Provenance: each value below was estimated by a machine-learned model emulating the named method, and none was calculated or measured. Some random noise has been added.

Method: surrogate HSE06 hybrid DFT; property: E_b (energy cost of separating the pair) for neutral pair from neutral constituents; structure: a nearest-neighbor F_Si–Ba_Si pair in zincblende SiGe (F-43m, ordered alloy phase); value: 3.11 eV.
For the E_bind (neutral defects, positive = bound) for Al on Si's site next to Ru on Si's site in diamond cubic Si (Fd-3m), the surrogate HSE06 hybrid DFT value is about 0.00 eV.
Result for a dopant-vacancy complex of composition Be4V in α-germanium (remark: all defects neutral), surrogate HSE06 hybrid DFT level, total binding energy: 2.4 eV.
If surrogate HSE06 hybrid DFT is used for one F atom in an interstitial position added to a complex of one vacancy and one C on adjoining lattice sites in diamond cubic Si (Fd-3m), the resulting interstitial detachment energy (cost of moving the added interstitial far from the cluster, all species neutral) is about 3.1 eV.
